Estimated by a model fitted to DFT

Formula	Functional	Interface separation energy [J/m^2]
Pnma SrH₂(011)/R3̄m CuGaO₂(011̄2) junction	ML-predicted r2SCAN+rVV10	1.09